Surrogate-model predictions

| crystal | space group | system | theory | remark | result |
|---|---|---|---|---|---|
| monoclinic HfO2 | - | substitutional Na on the Hf site paired with an extra H atom between lattice sites at nearest-neighbour distance | estimated HSE06 | - | binding energy (attraction positive) for Na_Hf(-3) + H_i(-1) → Na_Hf–H_i(-4) -0.29 eV |
| 3C-SiC | F-43m | B occupying one Si site in the first coordination shell of a single Ni atom replacing C | estimated HSE06 | shallow levels aren't counted | transition level above valence band (+2/+1) 0.26 eV |
| wurtzite GaN | P63mc | Sn-on-Ga substitution and an extra Be atom between lattice sites side by side | ML-estimated HSE06 | - | binding energy (positive if they attract) (Sn_Ga(+1) + Be_i(+2) → Sn_Ga–Be_i(+3)) -1.06 eV |